A fitted model's guesses (not simulated directly)

ML-DFT (r2SCAN) run on AgMgAlTe3 in R-3 finished: mean lattice thermal conductivity with one isotope of each element at 300 K by the Boltzmann equation in r2SCAN = 1.05 W/(m K)
ML-r2SCAN+U run on Cr4In9Ga3O24 (chromium indium gallium oxide) in Pc, absolute temperature 300 K finished: isotopically pure lattice thermal conductivity = 6.4 W/(m K)
ML-DFT (r2SCAN) run on MgCdSe2 (magnesium cadmium selenide) in Cm, absolute temperature 300 K finished: isotopically pure lattice thermal conductivity = 5.8 W/(m K)
ML-r2SCAN+rVV10 run on Be4In8Sn4AsP15 in Cm, temperature: 300 finished: mean lattice thermal conductivity with one isotope of each element at 300 K by the Boltzmann equation in r2SCAN = 20.3 W/(m K)
ML-r2SCAN+rVV10 run on PtSiS3 in C2/m, at 300 K finished: isotopically pure lattice thermal conductivity = 23.8 W/(m K)
ML-r2SCAN+rVV10 run on CsCl in Fm-3m, at 300 K finished: isotopically pure lattice thermal conductivity = 2.02 W/(m K)
ML-DFT (r2SCAN) run on NaNbCo2BiSb3Te6 in P-1 finished: mean lattice thermal conductivity with one isotope of each element at 300 K by the Boltzmann equation in r2SCAN = 1.47 W/(m K)
ML-DFT (r2SCAN) run on K2CaSnF6 (potassium calcium tin fluoride) in Pc, absolute temperature 300 K finished: isotopically pure lattice thermal conductivity = 0.80 W/(m K)